Source of all values: a machine-learned model estimating the named method's output, not calculations or measurements. Some random noise has been added.

Note on the Ru_i defect located at the Si(111)/CoSi boundary (remark: an idealized interface): best-site segregation energy with estimated r2SCAN is -2.45 eV.
We report the estimated r2SCAN interface segregation energy (lowest-energy interface site minus semiconductor bulk site) for interstitial Sc where ZrIr2 meets Si(001) (remark: an idealized interface) as about -2.4 eV.
Estimated r2SCAN puts the segregation energy (final minus initial energy as the dopant leaves the semiconductor interior for the best interface site) for substitutional B on the Si site at the RhGa/Si(001) interface (remark: an idealized interface) at -0.78 eV.
With estimated r2SCAN, the best-site segregation energy (interface minus semiconductor interior) for a single Ta interstitial placed at the VIr (relaxed from COD 2310206)-on-Si(001) interface (remark: an idealized interface) is -2.7 eV.
Estimated r2SCAN segregation energy per dopant atom for an interface between Ca and Ge(001) containing a single H interstitial (remark: an idealized interface): -1.6 eV.
If you need the interfacial segregation energy (energy at the preferred interface site, taking the semiconductor interior as zero) for one Bi atom in place of a host Si atom at the buried interface of TiCu-covered Si(001) (remark: an idealized interface), estimated r2SCAN gives -0.9 eV.
When the vanadium interstitial sitting between the Au film and the Si(110) surface (remark: an idealized interface) is treated with estimated r2SCAN, the bulk-to-interface segregation energy is about -1.82 eV.
Property: segregation energy per dopant atom; system: Zn at a site normally held by Si sitting between the SrSi film and the Si(110) surface (remark: an idealized interface); estimated r2SCAN value: about -2.1 eV.
Applied to F at an interstitial site placed at the ZrGe-on-Si(111) interface (remark: an idealized interface), estimated r2SCAN gives the interface segregation energy as -1.6 eV.
[estimated r2SCAN] The bulk-to-interface segregation energy for the Al interstitial at the Ta0.9Nb0.1O2.5/Si(001) interface (remark: an idealized interface; a learned potential made the glass) is about -4.00 eV.
If estimated r2SCAN is used for a single H interstitial at the plane of contact between Mg and Si(111) (remark: an idealized interface), the resulting dopant segregation energy is -1.1 eV.
For the bulk-to-interface segregation energy of Mg at a site normally held by Si at the interface of Si(111) with an overlayer of PtSn (relaxed from COD 1539840) (remark: an idealized interface), estimated r2SCAN yields -3.5 eV.
The table lists the estimated r2SCAN dopant segregation energy for NbIr on Si(110) with P at a site normally held by Si at the interface (remark: an idealized interface) as -1.0 eV.
We consider Al at an interstitial site at the Si(111) face beneath a layer of Zr5Ge3 (remark: an idealized interface), for which the estimated r2SCAN dopant segregation energy is -3.07 eV.
With estimated r2SCAN, the bulk-to-interface segregation energy for an interstitial N atom at the plane of contact between VGe2 and SiGe(110) (remark: an idealized interface) is -2.49 eV.
Using estimated r2SCAN, we find that the segregation energy (minimum dopant energy over interface sites minus its energy within the semiconductor) for the Si_Ge substitutional defect at the plane of contact between Mo and Ge(001) (remark: an idealized interface) is about -0.5 eV.
